Task: estimate the ML-r²SCAN result for a-SiO₂/a-HfO₂ (Sc oxide layer, 10.9×10¹⁴ cations cm⁻²) (remark: a learned potential made the glass; this method failed a lab check; the HfO2 is largely crystalline).
Answer: ΔVth -0.118 V

Task: estimate the ML-r²SCAN result for amorphous SiO2/HfO2 with an oxide layer of 75% Lu and 25% Y (remark: a learned potential made the glass; this method failed a lab check; the HfO2 is largely crystalline).
Answer: ΔVth -0.270 V

Q: What does ML-r²SCAN give for amorphous SiO2/HfO2 with an oxide layer of 75% Lu and 25% Sc (remark: a learned potential made the glass; this method failed a lab check; the HfO2 is largely crystalline)?
A: The ΔVth is -0.216 V.

Task: estimate the ML-r²SCAN result for amorphous SiO₂/HfO₂ with a mixed-oxide dipole layer (75% Ti, 25% Tc) (remark: a learned potential made the glass; this method failed a lab check; the HfO2 is largely crystalline).
Answer: ΔVth -0.243 V

Q: What does ML-r²SCAN give for amorphous SiO2/HfO2 with an oxide layer of 75% Mo and 25% B (remark: a learned potential made the glass; this method failed a lab check; the HfO2 is largely crystalline)?
A: The ΔVth is -0.229 V.

Q: What does ML-r²SCAN give for amorphous SiO2/HfO2 with an oxide layer of 75% Th and 25% Zr (remark: a learned potential made the glass; this method failed a lab check; the HfO2 is largely crystalline)?
A: The ΔVth is -0.334 V.

Q: What does ML-r²SCAN give for amorphous SiO₂/HfO₂ with a mixed-oxide dipole layer (75% Sr, 25% Nb) (remark: a learned potential made the glass; this method failed a lab check; the HfO2 is largely crystalline)?
A: The ΔVth is -0.963 V.

Q: What does ML-r²SCAN give for an amorphous SiO₂–HfO₂ dielectric stack whose Ho–Ta–O interlayer contains 3.6×10¹⁴ cations per square centimetre (50% Ho and 50% Ta) (remark: a learned potential made the glass; this method failed a lab check; the HfO2 is largely crystalline)?
A: The ΔVth is -0.150 V.

Task: estimate the ML-r²SCAN result for amorphous SiO₂/HfO₂ with a mixed-oxide dipole layer (75% La, 25% Nd) (remark: a learned potential made the glass; this method failed a lab check; the HfO2 is largely crystalline).
Answer: ΔVth -0.631 V

Q: What does ML-r²SCAN give for amorphous SiO₂/HfO₂ with a mixed-oxide dipole layer (75% Dy, 25% Te) (remark: a learned potential made the glass; this method failed a lab check; the HfO2 is largely crystalline)?
A: The ΔVth is -0.418 V.

Q: What does ML-r²SCAN give for a-SiO₂/a-HfO₂ (Te oxide layer, 10.9×10¹⁴ cations cm⁻²) (remark: a learned potential made the glass; this method failed a lab check; the HfO2 is largely crystalline)?
A: The ΔVth is -0.913 V.

Q: What does ML-r²SCAN give for amorphous SiO2/HfO2 with an oxide layer of 50% Ce and 50% Ta (remark: a learned potential made the glass; this method failed a lab check; the HfO2 is largely crystalline)?
A: The ΔVth is -0.438 V.

Task: estimate the ML-r²SCAN result for amorphous SiO₂/HfO₂ with a mixed-oxide dipole layer (75% Y, 25% W) (remark: a learned potential made the glass; this method failed a lab check; the HfO2 is largely crystalline).
Answer: ΔVth -0.298 V

Q: What does ML-r²SCAN give for amorphous SiO₂/HfO₂ with a mixed-oxide dipole layer (50% Sn, 50% Mo) (remark: a learned potential made the glass; this method failed a lab check; the HfO2 is largely crystalline)?
A: The ΔVth is -0.191 V.

Q: What does ML-r²SCAN give for amorphous SiO2/HfO2 with an oxide layer of 75% Tl and 25% Ge (remark: a learned potential made the glass; this method failed a lab check; the HfO2 is largely crystalline)?
A: The ΔVth is -1.059 V.

Task: estimate the ML-r²SCAN result for amorphous SiO2/HfO2 with an oxide layer of 50% Ga and 50% Y (remark: a learned potential made the glass; this method failed a lab check; the HfO2 is largely crystalline).
Answer: ΔVth -0.173 V

Task: estimate the ML-r²SCAN result for amorphous SiO₂/HfO₂ with a mixed-oxide dipole layer (50% Tc, 50% Ca) (remark: a learned potential made the glass; this method failed a lab check; the HfO2 is largely crystalline).
Answer: ΔVth -0.548 V

Q: What does ML-r²SCAN give for amorphous SiO₂/HfO₂ with a mixed-oxide dipole layer (50% B, 50% Ca) (remark: a learned potential made the glass; this method failed a lab check; the HfO2 is largely crystalline)?
A: The ΔVth is -0.605 V.

Task: estimate the ML-r²SCAN result for amorphous SiO₂/HfO₂ with a mixed-oxide dipole layer (50% Ag, 50% Zr) (remark: a learned potential made the glass; this method failed a lab check; the HfO2 is largely crystalline).
Answer: ΔVth -0.677 V

Q: What does ML-r²SCAN give for amorphous SiO₂/HfO₂ with a mixed-oxide dipole layer (75% Pm, 25% Zr) (remark: a learned potential made the glass; this method failed a lab check; the HfO2 is largely crystalline)?
A: The ΔVth is -0.441 V.

Task: estimate the ML-r²SCAN result for amorphous SiO₂/HfO₂ with a mixed-oxide dipole layer (75% Ra, 25% Mg) (remark: a learned potential made the glass; this method failed a lab check; the HfO2 is largely crystalline).
Answer: ΔVth -0.997 V

Task: estimate the ML-r²SCAN result for amorphous SiO₂/HfO₂ with a mixed-oxide dipole layer (75% Zr, 25% Dy) (remark: a learned potential made the glass; this method failed a lab check; the HfO2 is largely crystalline).
Answer: ΔVth -0.156 V

Task: estimate the ML-r²SCAN result for amorphous SiO₂/HfO₂ with a mixed-oxide dipole layer (50% Ga, 50% Ca) (remark: a learned potential made the glass; this method failed a lab check; the HfO2 is largely crystalline).
Answer: ΔVth -0.451 V

Q: What does ML-r²SCAN give for amorphous SiO₂/HfO₂ with a mixed-oxide dipole layer (75% V, 25% Ba) (remark: a learned potential made the glass; this method failed a lab check; the HfO2 is largely crystalline)?
A: The ΔVth is -0.594 V.

Q: What does ML-r²SCAN give for amorphous SiO₂/HfO₂ with a mixed-oxide dipole layer (75% Nd, 25% Mg) (remark: a learned potential made the glass; this method failed a lab check; the HfO2 is largely crystalline)?
A: The ΔVth is -0.543 V.

Q: What does ML-r²SCAN give for amorphous SiO2/HfO2 with an oxide layer of 75% Ge and 25% V (remark: a learned potential made the glass; this method failed a lab check; the HfO2 is largely crystalline)?
A: The ΔVth is -0.131 V.

Task: estimate the ML-r²SCAN result for amorphous SiO2/HfO2 with an oxide layer of 50% Ta and 50% Sc, at 10.9×10¹⁴ cations/cm² (remark: a learned potential made the glass; this method failed a lab check; the HfO2 is largely crystalline).
Answer: ΔVth -0.095 V

Task: estimate the ML-r²SCAN result for amorphous SiO2/HfO2 with an oxide layer of 75% Pr and 25% Be (remark: a learned potential made the glass; this method failed a lab check; the HfO2 is largely crystalline).
Answer: ΔVth -0.487 V

Q: What does ML-r²SCAN give for amorphous SiO₂/HfO₂ with a mixed-oxide dipole layer (75% Sn, 25% Tc) (remark: a learned potential made the glass; this method failed a lab check; the HfO2 is largely crystalline)?
A: The ΔVth is -0.068 V.

Task: estimate the ML-r²SCAN result for amorphous SiO₂/HfO₂ with a mixed-oxide dipole layer (75% Ac, 25% Zr) (remark: a learned potential made the glass; this method failed a lab check; the HfO2 is largely crystalline).
Answer: ΔVth -0.507 V

Task: estimate the ML-r²SCAN result for amorphous SiO2/HfO2 with an oxide layer of 75% Y and 25% Dy (remark: a learned potential made the glass; this method failed a lab check; the HfO2 is largely crystalline).
Answer: ΔVth -0.390 V

Q: What does ML-r²SCAN give for amorphous SiO2/HfO2 with an oxide layer of 75% Ho and 25% B (remark: a learned potential made the glass; this method failed a lab check; the HfO2 is largely crystalline)?
A: The ΔVth is -0.279 V.